Estimated by a model fitted to DFT

Calculations on a nitrogen atom occupying an oxygen site beside substitutional gallium on the oxygen sublattice in wurtzite BeO with ML-HSE06 (remark: shallow levels aren't counted) yield a -3/-4 level relative to the VBM of 7.95 eV.
Calculations on a complex of carbon on the zirconium site and germanium at a zirconium site in baddeleyite (ZrO2) with ML-estimated HSE06 yield an energy gain upon C_Zr(0) + Ge_Zr(0) → C_Zr–Ge_Zr(0) of 0.79 eV.
With ML-estimated r2SCAN, we obtain for the 0 state of diffusing P interstitials in SiC (3C) a migration barrier of 1.58 eV.
With estimated HSE06, we obtain for the Ga_Hf substitutional defect next to Co at an interstitial site in Hf0.5Zr0.5O2 in hafnia's polar orthorhombic form, with Hf and Zr in alternate (001) planes an energy released by the reaction Ga_Hf(-1) + Co_i(+1) → Ga_Hf–Co_i(0) of 0.71 eV.